Estimates for ideal, clean interfaces

## R-3m SrSn2As2(0001) on R-3c IrF3(0001)
estimated r²SCAN+rVV10 results
remark: this method failed a lab check: work of separation
work of separation per unit area: 1.84 J m-2

## cubic ScPd3(110) on orthorhombic FeB(001)
estimated r²SCAN+rVV10 results
work of separation per unit area: 3.25 J m-2